Estimates for ideal, clean interfaces

Compound & Functional & Remark & Result \\
\hline
W(110) on Ti-ended Ti3SiC2(0001) (312 MAX structure) & ML-estimated r2SCAN+rVV10 & this method has passed no lab check, and failed one on pairs that react & ideal work of separation (W$_{sep}$) 5.2 J/m² \\
Ti$_3$AlC$_2$(0001) deposited on CaMg$_2$Bi$_2$(0001) & ML-estimated r2SCAN+rVV10 & this method failed a lab check: work of separation & separation work 2.1 J/m² \\